None of the values below was calculated or measured; each is a machine-learned estimate of what the named method would yield. Some random noise has been added.

Density functional theory with ML-estimated r²SCAN+rVV10 puts the relaxed adhesion energy (work per area to split the interface, minimized over which surface keeps the impurity) for Cu (111)/Pd2Si (10-11) (Fe2P structure) with a sheet density of 5.9e14 O atoms per cm² between film and substrate (remark: this method has passed no lab check, and failed one on pairs that react) at about 1.9 J/m2.
For a system consisting of an interface holding 4.1e14 Cl atoms per square centimetre between Pd (001) and NbN (001) (rock salt structure) (remark: not checked against measurements), the ML-estimated r2SCAN impurity-modified work of separation is 0.4 J/m2.
The work of separation obtained with ML-estimated r2SCAN for an interface holding 5.2 N atoms per square nanometre between Cu (001) and TiSi-terminated Ti5Si3 (0001) (Mn5Si3 structure) (remark: not checked against measurements) is 1.9 J/m2.
Question: For the Nb (110)-on-Ta2C (01-11) (anti-CdI2 structure) interface carrying 1.0e15 atoms/cm² of B (remark: not checked against measurements), what is the relaxed interfacial work of separation in ML-estimated r2SCAN? Answer: about 4.8 J/m2.
The value we adopt for the ML-estimated r²SCAN+rVV10 work of adhesion (energy per area to part the interface into relaxed surfaces, leaving the impurity where the energy is lower) of the Ag (111)/Ta3N5 (110) (pseudobrookite structure) boundary decorated with N at a dose of 8.9e14 cm^-2 (remark: this method failed its lab check) is about 0.3 J/m2.
For the impurity-modified work of separation of the Cu (111)/Zr-terminated ZrB2 (0001) (aluminium diboride structure) stack with 9.9 S atoms per square nanometre between the layers (remark: not checked against measurements), ML-estimated r2SCAN yields about 1.1 J/m2.
Note that the ML-estimated r2SCAN relaxed separation energy per unit area for the Pb (001)/Ti-terminated Ti2AlC (0001) (211 MAX structure) interface after the addition of B impurities at 3.1e14 cm⁻² (remark: not checked against measurements) is 1.8 J/m2.
If ML-estimated r²SCAN+rVV10 is used for an overlayer of Cu (111) on TiSi-terminated Ti5Si3 (0001) (Mn5Si3 structure) with B at an areal density of 10.5 nm^-2 at the buried interface (remark: this method has passed no lab check, and failed one on pairs that react), the resulting relaxed separation energy per unit area is about 3.68 J/m2.
The table lists the ML-estimated r2SCAN separation energy per unit area (after relaxation, impurity kept on the side that minimizes the energy) for Ni (001) on Ga2O3 (010) (β-gallia structure) with 11.6 atoms of C per square nanometre between them (remark: not checked against measurements) as about 1.1 J/m2.
For the impurity-modified work of separation of Ir (111) on V-terminated VB2 (0001) (aluminium diboride structure) with 1.3e15 Zr atoms per square centimetre trapped beneath the film (remark: not checked against measurements), ML-estimated r2SCAN yields about 4.3 J/m2.
